# Surrogate-model predictions for materials that may not exist (not simulated directly)

We ran an ML model of a dielectric-dependent hybrid + SOC on the interface of β-(InxGa1−x)2O3 (x = 0.125) with β-(AlxGa1−x)2O3 (x = 0.75) (substrate: β-Al1.5In0.5O3(001)) (remark: this method failed a lab check) and found that its electron barrier from the first layer into the second layer is 1.44 eV. When a neutral W vacancy in Ti9Co3Ag4W [R3m] (W-rich) is calculated with ML-r2SCAN, the formation enthalpy is 2.02 eV. We ran ML-r2SCAN on Fr3P6N11 [#58] (remark: without LO-TO splitting) and found that its top zone-centre optical mode is 1299 cm-1. When RbNb4O5F [#123] is calculated with ML-HSE06, the estimated electronic band gap is 0.00 eV. We ran ML-r2SCAN with HSE06 band edges on a Mg substitutional on Ga in Ga2AsP [#160] (growth conditions giving the lowest defect formation energy) (remark: further charges may be stable) and found that its formation energy (EF = Eg/2) is 0.26 eV. We ran ML-r2SCAN with hybrid band edges on the amorphous Zr0.6Sc0.4O1.8/4H-SiC heterojunction (remark: a learned potential made the glass; this method failed a lab check) and found that its electron barrier height is 0.40 eV. When Y2ZrV2Ga4 [#63] is calculated with ML-vdW-DF-cx, the formation energy per atom is -0.45 eV/atom. When CaY3Al2 [#26] is calculated with ML-r2SCAN, the compression modulus is 49.2 GPa. We ran ML-r2SCAN on a (010)-oriented NaMg5PaTaN7 surface [#18] and found that its γ_surf is 1.42 J m-2. We ran ML-r2SCAN+rVV10 with HSE06 band edges on F-43m ZnSe(110) on Pnma Mg2SiO4(100) and found that its hole barrier from the film into the substrate is 1.93 eV. We ran ML-r2SCAN+rVV10 on non-crystalline 80SiO2–9.2BaO–8.2TiO2–2.6B2O3 (mol%) (remark: a learned potential made the glass) and found that its tensile modulus is 56 GPa. We ran ML-r2SCAN on CaHo2Zn9H3Rh3 [#166] and found that its plasma frequency ωp is 3.71 eV.